Estimated by a model fitted to DFT

## cubic CdTe (110)/tetragonal AlGaAs2 (112) [zincblende (110)] stack
ML-r2SCAN+rVV10 results
separation work: 0.46 J/m2

## cubic SrHg (100)/cubic CaF2 (110) stack
ML-r2SCAN+rVV10 results
remark: this method failed a lab check: work of separation
separation work: 0.59 J/m2